Output of a DFT surrogate

At the ML-HSEsol level, CuAuBr2 [R-3m] shows a static dielectric constant of 5.35.
According to ML-r2SCAN with HSE06 band edges, a sodium monovacancy (VNa) in monoclinic Cu1 K1 Na1 P1 [P21/m] (defect formation energy minimized over growth conditions) (remark: further charges may be stable) has a ΔH_f (E_F = E_VBM + E_g/2) of 0.52 eV.
According to ML-r²SCAN, a neutral V vacancy in VGe2 [P6222] (V-rich) has an E_form of 2.03 eV.
At the ML-r²SCAN level, tetragonal Co2 Ni1 Pt1 (113) [P4/mmm] shows an electron work function of 4.80 eV.